Machine-learning estimates, not calculations

compound; symmetry; system; method; remark; trap level Et − Ev (0/+1) [eV]
alpha-quartz SiO2; P3221; Sc on Si's site next to interstitial N; ML-HSE06 hybrid DFT; shallow levels aren't counted; 1.79